Estimates for ideal, clean interfaces

Ti6O(0001)/LaB6(111) junction by ML-r2SCAN+rVV10 → work of separation 4 J m-2
Pm-3m TbZn(100) on R-3m BaTiF6(11-20) by ML-r2SCAN+rVV10 (remark: this method failed a lab check: work of separation) → work of separation 1.7 J m-2
YB6(110)/InP(110) junction by ML-r2SCAN+rVV10 (remark: this method failed a lab check: work of separation) → work of separation 1.6 J m-2
P63/mmc Mo2GaC(0001) on Fm-3m PtIn2(111) by ML-r2SCAN+rVV10 → work of separation 3 J m-2
TiAl3(112)/Ag2ZnSnS4(103) junction by ML-r2SCAN+rVV10 (remark: this method failed a lab check: work of separation) → work of separation 1.9 J m-2
P4/n SrBr2(100) on R-3m NaInSe2(01-12) by ML-r2SCAN+rVV10 → work of separation 0.6 J m-2
TiSi2(111) (Fddd)/BaMg2Bi2(10-11) junction by ML-r2SCAN+rVV10 (remark: this method failed a lab check: work of separation) → work of separation 1 J m-2
Ti6O(10-10)/BaHCl(001) junction by ML-r2SCAN+rVV10 (remark: this method failed a lab check: work of separation) → work of separation 0.8 J m-2